Values estimated by a neural network for possibly hypothetical materials (not calculations).

When TaMnAgO$_{4}$ (Imma) is calculated with ML-r2SCAN, the predicted energy band gap is 1.26 eV.

When ZrAlGe6 (Pmma) is calculated with ML-r2SCAN, the predicted energy band gap is 0.00 eV.